Sc6AlGa2Ge6Ru5Au4 (space group P-31m, no. 162) | ML-r2SCAN | solar absorptivity of the opaque material: 48 %
Cu2CoSnTe2S2 (space group Fmm2, no. 42) | ML-r2SCAN+rVV10 | solar absorptivity of the opaque material: 64 %
Y5InS4 (space group I4/m, no. 87) | ML-r2SCAN+rVV10 | solar absorptivity of the opaque material: 51 %
Sr2ScNiO6 (space group Fm-3m, no. 225) | ML-r2SCAN | solar absorptivity of the opaque material: 73 %